To the reader: each result here is what a machine-learned model estimates the named functional would give, not a calculation or measurement. Some random noise has been added.

What does ML-estimated r2SCAN give for the film-substrate work of separation (including relaxation, with the impurity remaining on the surface where it is more stable) of the Cu(111)-on-β-YF3-type YF3(010) interface carrying B at a coverage of 0.75 ML (remark: not checked against measurements)? about 0.0 J/m².
Turning to the nearest-neighbour pair of B on the Zn sublattice and one Li atom in an interstitial position in wurtzite ZnO, the ML-estimated HSE06 binding energy (separated minus paired, all defects neutral) amounts to 0.6 eV.
The ML-estimated r2SCAN value of the segregation energy (final minus initial energy as the dopant leaves the semiconductor interior for the best interface site) for the ScPt3/Ge(001) heterointerface hosting an extra B atom between lattice sites (remark: an idealized interface) is -4.04 eV.
Next is the F_As substitutional defect directly beside a single Bi atom replacing As in BAs (remark: all defects neutral), where ML-estimated HSE06 puts the pair binding energy at about -0.11 eV.
[ML-estimated r2SCAN] The best-site segregation energy (interface minus semiconductor interior) for an interstitial Ru atom at the Ge(111) face beneath a layer of ZrSi2 (remark: an idealized interface) is -2.2 eV.
The ML-estimated r2SCAN data give the relaxed adhesion energy (work per area to split the interface, minimized over which surface keeps the impurity) for an overlayer of TiAl(101) on AlF3(01-12) (rhombohedral trifluoride structure) with an amount of Ti equivalent to 1/2 ML at the buried interface (remark: not checked against measurements) as about 1.3 J/m2.
